Rough figures, taken from calculations and perturbed at random.

The approximate DFT-HSE06 number for the metastable transition level ε(0/-1) measured down from the CBM of a complex of a Si dopant on a Hf site and a N dopant on an O site in polar orthorhombic HfO2 (Pca21) is 4.11 eV.
Turning to F on O's site next to Sr on Hf's site in monoclinic HfO2 (P21/c) (remark: the host may rearrange around F_O–Sr_Hf(+1)), the approximate DFT-HSE06 metastable donor ionization energy (+1/0) amounts to 4.06 eV.
Using approximate DFT-HSE06, we find that the metastable transition level ε(0/-1) measured down from the CBM for a complex of a Si dopant on a Hf site and a Si dopant on a Hf site in m-HfO2 is 1.15 eV.
The metastable transition level ε(0/-1) measured down from the CBM that approximate DFT-HSE06 assigns to a complex of a Te vacancy and an Ag dopant on a Cd site in CdTe is 0.81 eV.
